Machine-learning estimates for materials that may not exist.

Calculations on trigonal Al2YBa3N9 (space group P3m1, trigonal) with ML-r2SCAN+U and HSE06 yield an ε(0) of 18.
Calculations on O on F's site in YSeF (space group P21/m) (in the growth that favours it most) with ML-r2SCAN with HSE06 band edges (remark: further charges may be stable) yield a defect formation energy at mid-gap of -0.1 eV.